Approximate values from a learned model (not first-principles results)

compound & method & remark & formation energy per atom [eV per atom] \\
\hline
amorphous 57.5ZnO-19.8In$_2$O$_3$-22.8SiO$_2$ (mol%) & ML-r2SCAN+rVV10 & a learned potential made the glass & -1.97 \\
a-In$_7$Se$_{47}$S$_{46}$ & ML-r2SCAN+rVV10 & a learned potential made the glass & 0.02 \\
a-Sb$_{20}$Se$_{78}$S$_2$ & ML-r2SCAN+rVV10 & a learned potential made the glass & -0.02 \\
amorphous Ga18Ge22S39Te21 & ML-r2SCAN+rVV10 & a learned potential made the glass & -0.32 \\
a-Ti$_{56}$C$_{44}$ (ρ = 2.476 g/cm³) & ML-r2SCAN+rVV10 & a learned potential made the glass & -0.40 \\
Mo$_{50}$Ti$_{29}$Cu$_{21}$ amorphous alloy & ML-r²SCAN & a learned potential made the glass & 0.17 \\
amorphous Ta74Zn26 oxide & ML-r2SCAN+rVV10 & a learned potential made the glass & -2.79 \\
a-C$_{46}$N$_{24}$S$_{23}$O$_7$ (ρ = 2.592 g/cm³) & ML-r2SCAN+rVV10 & a learned potential made the glass & -0.08 \\
a-Hf$_{33}$Y$_{19}$B$_{44}$O$_4$ (ρ = 2.474 g/cm³) & ML-r2SCAN+rVV10 & a learned potential made the glass & -0.43 \\
Co$_{56}$Bi$_9$B$_{35}$ amorphous alloy & ML-r²SCAN & a learned potential made the glass & 0.07 \\
amorphous Ga80Mg15As5 oxide & ML-r2SCAN+rVV10 & a learned potential made the glass & -2.11 \\
a-Si$_{0.57}$Zn$_{0.26}$P$_{0.17}$O$_{1.282}$N$_{0.362}$ & ML-r2SCAN+rVV10 & a learned potential made the glass & -2.19 \\
amorphous 55SiO$_2$-31WO$_3$-14GeO$_2$ (mol%) & ML-r2SCAN+rVV10 & a learned potential made the glass & -2.49 \\
amorphous Ga82Ge18 oxide & ML-r2SCAN+rVV10 & a learned potential made the glass & -1.94 \\
a-Tc$_{28}$C$_{72}$ (ρ = 2.569 g/cm³) & ML-r2SCAN+rVV10 & a learned potential made the glass & 0.48 \\
a-Bi$_{33}$Te$_{45}$S$_{22}$ & ML-r2SCAN+rVV10 & a learned potential made the glass & -0.14 \\
a-Si$_{45}$Te$_{32}$Se$_{23}$ & ML-r2SCAN+rVV10 & a learned potential made the glass & -0.09 \\
amorphous Al49Si32Y19 oxide & ML-r2SCAN+rVV10 & a learned potential made the glass & -3.26 \\
amorphous 57.7Al$_2$O$_3$-37.4BaO-4.9K$_2$O (mol%) & ML-r2SCAN+rVV10 & a learned potential made the glass & -3.21 \\
amorphous 51SiO$_2$-49WO$_3$ (mol%) & ML-r2SCAN+rVV10 & a learned potential made the glass & -2.51 \\
amorphous 77.3SiO$_2$-17.8Bi$_2$O$_3$-4.9La$_2$O$_3$ (mol%) & ML-r2SCAN+rVV10 & a learned potential made the glass & -2.62 \\
a-B$_{0.82}$Ba$_{0.18}$O$_{0.605}$N$_{0.537}$ & ML-r2SCAN+rVV10 & a learned potential made the glass & -1.91 \\
a-Ge$_9$Sb$_{41}$Te$_{28}$S$_{22}$ & ML-r2SCAN+rVV10 & a learned potential made the glass & -0.04 \\
amorphous 74ZnO-14TiO$_2$-12WO$_3$ (mol%) & ML-r2SCAN+rVV10 & a learned potential made the glass & -1.99 \\
amorphous As14Se86 & ML-r2SCAN+rVV10 & a learned potential made the glass & 0.06 \\
Fe$_{52}$Ni$_{29}$Hf$_{19}$ amorphous alloy & ML-r²SCAN & a learned potential made the glass & -0.06 \\
amorphous 68.9ZnO-21.9SnO$_2$-9.3Nb$_2$O$_5$ (mol%) & ML-r2SCAN+rVV10 & a learned potential made the glass & -1.93 \\
amorphous 83.7TiO$_2$-16.3Na$_2$O (mol%) & ML-r2SCAN+rVV10 & a learned potential made the glass & -3.14 \\
a-Ta$_{34}$Si$_{66}$ (ρ = 2.019 g/cm³) & ML-r2SCAN+rVV10 & a learned potential made the glass & 0.07 \\
amorphous Al39Hf32Ta20Ti9 oxide & ML-r2SCAN+rVV10 & a learned potential made the glass & -3.35 \\
amorphous Zr45Nb20Ti35 & ML-r²SCAN & a learned potential made the glass & 0.17 \\
amorphous 50.4Bi$_2$O$_3$-49.6TiO$_2$ (mol%) & ML-r2SCAN+rVV10 & a learned potential made the glass & -2.07 \\